Estimated by a model fitted to DFT

We ran ML-estimated hybrid DFT (HSE06) on a pair made of a Ta dopant on a Hf site and a Lu dopant on a Hf site in polar orthorhombic hafnium oxide (Pca2₁, orthorhombic) and found that its pairing energy (positive = bound) for EF at the CBM is -0.5 eV.